Estimates, from a fitted model

# ML-estimated static dielectric constant; ML-estimated high-frequency dielectric constant; ML-estimated coefficient of linear thermal expansion [10⁻⁶/K]; ML-estimated band-gap energy [eV]
Li3PrBSb3O12: 12.7 3.34 11.9 3.89
MnCl₄: 4.85 4.23 29.1 1.70
CaK₂I₂O₇: 7.3 3.03 31.0 4.29
K₂MgBr₄: 6.2 2.71 33.7 6.13
CrSeO5: 8.0 4.01 13.4 2.23
orthorhombic LuGaO₃ (Pnma): 15.4 3.84 8.6 5.17
ZrNbFeO6: 31.5 5.4 6.3 2.13
Zn2SrSc2O6 (I4/mmm): 17.6 3.93 9.7 4.30
Sr₃TaF₁₁: 8.6 2.17 17.8 7.43
LiCu₆Mo₃H₃O₁₄: 7.8 4.61 13.8 2.38
Ba4KAl2Ho8I3O18: 13.8 3.80 13.3 4.46
Cu₀.₁₅Hg₀.₈₅Br₂: 9.6 4.31 28.6 2.41
P₃Pb₂I₉F₂₆: 6.3 2.88 28.0 2.79
KCeSe₂O₈: 8.9 2.94 17.1 3.24
LiCrO₄: 6.9 3.89 23.9 2.05
LaAl3Fe4O12: 19.1 4.75 8.0 2.25
C₆WO₁₂: 6.1 2.83 22.6 3.44
Ba6Eu3Ta3Tl4O24: 31.2 4.72 8.6 2.83
Tl3BiSe3 (R3m): 40.8 12.2 20.9 0.98
Sr₂CoC₂O₇: 8.4 2.90 15.7 4.07
Ba₁.₈₄Ca₀.₁₆Ce₀.₀₁₈DyNbO₆.₀₄: 41.1 4.45 7.8 3.75
Ca2H3CN3: 8.0 3.17 13.3 4.53
cubic Na₂NiZrO₄ (Fm3̄m): 12.9 3.66 13.7 3.41
monoclinic Eu₂MnCuO₆ (P2₁/c): 20.9 7.4 9.7 1.33
Sr₁.₇₆₆₄Fe₀.₁₅₃₆Nd₀.₀₄Ce₀.₀₄MgSi₂O₇: 8.1 2.65 9.1 4.05
Sr4NdB3O10: 11.0 3.02 9.7 5.77